According to ML-hybrid DFT (HSE06), oxygen at the chlorine position (O_Cl) in rhombohedral ordered MgBr0.5Cl1.5 (R-3m, rhombohedral) (remark: further charges may be stable) has a transition level above valence band (0/-1) of 1.96 eV.